ML-HSE06 predicts that Na4Ag2I3Cl3 (P-31m, No. 162) has an electronic polarisability of 33.8 Å³ per formula unit.